Surrogate-model predictions

formula & functional & remark & work of separation [J/m²] \\
\hline
Pm-3m Fe4N(100) on Fm-3m MgSe(100) & estimated r2SCAN+rVV10 & this method failed a lab check: work of separation & 1.74 \\
VB (010) on top of LaOS (110) & estimated r2SCAN+rVV10 & this method failed a lab check: work of separation & 2.5 \\
Zr (101̄1) on top of WN (0001) & estimated r2SCAN+rVV10 & - & 5.56 \\
CsF (100) on top of SrAs (101̄0) & estimated r2SCAN+rVV10 & - & 0.68 \\
Ir (111)–Si-ended CoSi (111) interface & estimated r2SCAN+rVV10 & this method has passed no lab check, and failed one on pairs that react & 4.1 \\
RbLuO₂ (0001) on top of Nb₂O₅ (100) & estimated r2SCAN+rVV10 & - & 0.62 \\
YIr₂ (111) on top of SiS₂ (100) & estimated r2SCAN+rVV10 & this method failed a lab check: work of separation & 1.6 \\
Ti₃AlC (111) on top of YCu₅ (0001) & estimated r2SCAN+rVV10 & - & 4.07 \\
Sr (001)–MgF₂ (110) interface & estimated r2SCAN+rVV10 & this method failed a lab check: a work of adhesion's change between two substrates & 0.49 \\
BaNb₄O₆ (001) on top of LaCuOSe (100) & estimated r2SCAN+rVV10 & this method failed a lab check: work of separation & 1.47 \\
P63/mmc Er(0001) on Cmcm FeAl6(001) & estimated r2SCAN+rVV10 & - & 3.1 \\
YIr₂ (111) on top of ZrIr₃ (111) & estimated r2SCAN+rVV10 & - & 4.68 \\
PdSi (111) on top of TaB₂ (101̄2) & estimated r2SCAN+rVV10 & - & 3.48 \\
TlBiTe₂ (0001) on top of Ag₂BaSnS₄ (010) & estimated r2SCAN+rVV10 & - & 0.3 \\
Pt₂Si (100) on top of KAuO₂ (010) & estimated r2SCAN+rVV10 & this method failed a lab check: work of separation & 0.49 \\
AuSn (101̄0) on top of NbBO₄ (110) & estimated r2SCAN+rVV10 & this method failed a lab check: work of separation & 0.44 \\